Machine-learning estimates, not calculations

orthorhombic HfTe₅(010)/cubic Ac(111) / surrogate r2SCAN+rVV10 / work of separation W_sep 1.73 J/m²
cubic Nb(110)/tetragonal BaNb₄O₆(001) / surrogate r2SCAN+rVV10 / work of separation W_sep 2.3 J/m²
orthorhombic PtO₂(100)/cubic ScPdSb(110) / surrogate r2SCAN+rVV10 / work of separation W_sep 3.66 J/m²
hexagonal AlB₂(101̄2)/hexagonal Zn(0001) / surrogate r2SCAN+rVV10 / work of separation W_sep 1.41 J/m²
cubic RuAl(100)/monoclinic Ga₄GeO₈(001) / surrogate r2SCAN+rVV10 (remark: this method failed a lab check: work of separation) / work of separation W_sep 2.51 J/m²
P-6m2 WC(11-20) on P63/mmc WSe2(0001) / surrogate r2SCAN+rVV10 (remark: this method failed a lab check: work of separation) / work of separation W_sep 1.04 J/m²
cubic HfIr₃(110)/tetragonal BaWO₄(001) / surrogate r2SCAN+rVV10 (remark: this method failed a lab check: work of separation) / work of separation W_sep 1.14 J/m²
Fm-3m YH2(110) on F-43m CuI(110) / surrogate r2SCAN+rVV10 (remark: this method failed a lab check: work of separation) / work of separation W_sep 1.13 J/m²
tetragonal Ti₂N(110)/cubic YPt₂(110) / surrogate r2SCAN+rVV10 / work of separation W_sep 4.09 J/m²
Fm-3m Ca(110) on Pmmn RuB2(110) / surrogate r2SCAN+rVV10 / work of separation W_sep 2.72 J/m²
cubic V(100)/tetragonal Ti₄O₅(001) / surrogate r2SCAN+rVV10 / work of separation W_sep 2.8 J/m²
tetragonal TiGa₃(101)/tetragonal CuAl₂(110) / surrogate r2SCAN+rVV10 / work of separation W_sep 2.47 J/m²
hexagonal Er(0001)/cubic ZrMo₂(110) / surrogate r2SCAN+rVV10 / work of separation W_sep 3.49 J/m²
Fm-3m Au(110) on Pm-3n V3Sb(100) / surrogate r2SCAN+rVV10 / work of separation W_sep 3.26 J/m²
Cmcm Zr3AlN(001) on I4/mcm Ta5Si3(101) / surrogate r2SCAN+rVV10 / work of separation W_sep 4.14 J/m²
hexagonal Cr₂AlC(0001)/cubic ScAl₃(100) / surrogate r2SCAN+rVV10 / work of separation W_sep 4.43 J/m²